# Neural-network predictions for known or invented materials

We ran ML-r2SCAN+rVV10 on tetragonal Be4Sb2Te3(1 0 0) surface (P-4m2, #115) (from the bulk band edges) and found that its E_vac − E_VBM is 4.97 eV. When cubic intermetallic PaCoSn (F-43m, #216) is calculated with ML-HSE06 hybrid DFT, the estimated energy band gap is 0.72 eV. When monoclinic I4H6ClN3Be (P2_1/c, #14) is calculated with ML-r2SCAN+rVV10, the shear modulus μ is 5.3 GPa. When BaCaPb2Sn2 (P-3m1) is calculated with ML-r2SCAN meta-GGA, the shear modulus μ is 19.1 GPa. When cubic scandium zirconium nitride Sc3ZrN3(1 0 0) surface (I-43m, #217) is calculated with ML-RPBE, the RPBE adsorption energy of C is 0.25 eV. When a neutral vacant Mg site in trigonal magnesium zinc oxide MgZn3O4 (P3m1, #156) (Mg-rich) is calculated with ML-r2SCAN meta-GGA, the E_f is 8.70 eV. When triclinic lithium gallium hydride LiGaH4(0 1 1) surface (P-1, #2) is calculated with ML-r2SCAN meta-GGA, the E_vac − E_VBM is 7.00 eV. When 1L SnS in contact with ZrTe2 is calculated with ML-r2SCAN+rVV10 with HSE06 band edges (remark: this method failed a lab check), the n-type Schottky barrier height is 1.76 eV. When orthorhombic hafnium magnesium nickel oxide Hf2Mg4NiO10 (Ima2, #46) is calculated with ML-r2SCAN+U, with HSE06's ε∞, the εs is 13.9. When Ag and Au on each other's sites in hexagonal intermetallic Y3AgAu2 (P6_3/mcm, #193) (charge: 0) is calculated with ML-r2SCAN meta-GGA, the close anti-site pair energy is 0.04 eV. When Fe migration by the vacancy mechanism in FeSi (Pmma) (path: the easiest) is calculated with ML-r2SCAN on a learned potential's paths, the activation energy for migration is 2.17 eV. We ran ML-HSE06 with spin-orbit coupling where it matters, averaged at 300 K, over all directions on rhombohedral Sn(OH)Br (R3m, #160) and found that its ⟨mh*⟩ (HSE06) is 0.88 m₀. We ran ML-r2SCAN+rVV10 on amorphous Te84P16 oxide (remark: a learned potential made the glass) and found that its ρ is 5.22 g/cc. When monoclinic lutetium indium fluoride LuInF6 (P2_1/m, #11) is calculated with ML-r2SCAN meta-GGA, the shear modulus μ is 43.7 GPa. When Sn3Hf on amorphous ZrO2 is calculated with ML-r2SCAN meta-GGA (remark: a learned potential made the glass), the rigid work of separation is 1.20 J/m2. We ran ML-r2SCAN+rVV10 with HSE06 band edges on Sc(0001)/HfGeO4(112) and found that its n-type Schottky barrier height is 1.74 eV.